MgPt6Ga (No. 123) by ML-r²SCAN => room-temperature resistivity 19 micro-ohm cm